Values estimated by a neural network (not first-principles results).

interface of AlₓGa₁₋ₓP (x = 0.375) with GaAs₁₋ₓSbₓ (x = 0.25) (substrate: In₀.₄₃₇₅Ga₀.₅₆₂₅As(001)) / ML-HSE06 with spin–orbit coupling (remark: this method failed a lab check) / barrier height for electrons going from the first layer to the second layer: -0.04 eV
In0.3125Ga0.6875As0.75Sb0.25/InAs on GaP0.75Sb0.25(001) / ML-HSE06 with spin–orbit coupling (remark: this method failed a lab check) / barrier height for electrons going from the first layer to the second layer: -0.42 eV
interface of InₓGa₁₋ₓAs (x = 0.125) with AlₓGa₁₋ₓAs (x = 0.9375) (substrate: AlAs(001)) / ML-HSE06 with spin–orbit coupling (remark: this method failed a lab check) / barrier height for electrons going from the first layer to the second layer: 0.31 eV
interface of germanium with In₀.₄₃₇₅Al₀.₃₁₂₅Ga₀.₂₅As₀.₂₅P₀.₇₅ (substrate: Ge(001)) / ML-HSE06 with spin–orbit coupling (remark: this method failed a lab check) / barrier height for electrons going from the first layer to the second layer: 0.24 eV
interface of gallium nitride with MgₓZn₁₋ₓO (x = 0.1875) (substrate: GaN(101̄0)) / ML-HSE06 with spin–orbit coupling (remark: this method failed a lab check) / barrier height for electrons going from the first layer to the second layer: -0.13 eV
interface of gallium antimonide with In₀.₅₆₂₅Ga₀.₄₃₇₅As₀.₇₅Sb₀.₂₅ (substrate: In₀.₅₆₂₅Ga₀.₄₃₇₅As(110)) / ML-HSE06 with spin–orbit coupling (remark: this method failed a lab check) / barrier height for electrons going from the first layer to the second layer: -0.59 eV
interface of aluminum antimonide with Al₀.₄₃₇₅Ga₀.₅₆₂₅As₀.₅Sb₀.₅ (substrate: GaAs(001)) / ML-HSE06 with spin–orbit coupling (remark: this method failed a lab check) / barrier height for electrons going from the first layer to the second layer: 0.38 eV
In0.1875Ga0.8125As/Al0.25Ga0.75As0.5625Sb0.4375 on In0.3125Ga0.6875As(001) / ML-HSE06 with spin–orbit coupling (remark: this method failed a lab check) / barrier height for electrons going from the first layer to the second layer: 0.56 eV
Si0.125Ge0.875/Hg0.5625Cd0.4375S0.875Te0.125 on InP(110) / ML-HSE06 with spin–orbit coupling (remark: this method failed a lab check) / barrier height for electrons going from the first layer to the second layer: -0.38 eV
interface of InₓAl₁₋ₓP (x = 0.125) with GaAs₁₋ₓSbₓ (x = 0.125) (substrate: InP(001)) / ML-HSE06 with spin–orbit coupling (remark: this method failed a lab check) / barrier height for electrons going from the first layer to the second layer: -0.14 eV
interface of In₀.₅₆₂₅Ga₀.₄₃₇₅As₀.₅Sb₀.₅ with Hg₀.₁₂₅Zn₀.₆₈₇₅Cd₀.₁₈₇₅Se (substrate: InAs(110)) / ML-HSE06 with spin–orbit coupling (remark: this method failed a lab check) / barrier height for electrons going from the first layer to the second layer: -0.17 eV
interface of In₀.₆₂₅Al₀.₁₈₇₅Ga₀.₁₈₇₅As with InₓAl₁₋ₓP (x = 0.375) (substrate: GaP(001)) / ML-HSE06 with spin–orbit coupling (remark: this method failed a lab check) / barrier height for electrons going from the first layer to the second layer: 0.17 eV
interface of Al₀.₁₂₅Ga₀.₈₇₅As₀.₆₂₅P₀.₃₇₅ with Al₀.₁₂₅Ga₀.₈₇₅As₀.₂₅P₀.₇₅ (substrate: GaAs(001)) / ML-HSE06 with spin–orbit coupling (remark: this method failed a lab check) / barrier height for electrons going from the first layer to the second layer: -0.14 eV
interface of AlₓGa₁₋ₓAs (x = 0.75) with Al₀.₁₂₅Ga₀.₈₇₅As₀.₆₂₅P₀.₃₇₅ (substrate: Zn₀.₃₁₂₅Mg₀.₆₈₇₅S(001)) / ML-HSE06 with spin–orbit coupling (remark: this method failed a lab check) / barrier height for electrons going from the first layer to the second layer: 0.22 eV
interface of Hg₀.₁₂₅Mg₀.₈₇₅S₀.₉₃₇₅Te₀.₀₆₂₅ with GaP₁₋ₓSbₓ (x = 0.875) (substrate: InP(110)) / ML-HSE06 with spin–orbit coupling (remark: this method failed a lab check) / barrier height for electrons going from the first layer to the second layer: 0.22 eV
interface of gallium arsenide with Al₀.₁₈₇₅Ga₀.₈₁₂₅As₀.₉₃₇₅Sb₀.₀₆₂₅ (substrate: In₀.₈₁₂₅Ga₀.₁₈₇₅As(001)) / ML-HSE06 with spin–orbit coupling (remark: this method failed a lab check) / barrier height for electrons going from the first layer to the second layer: 0.16 eV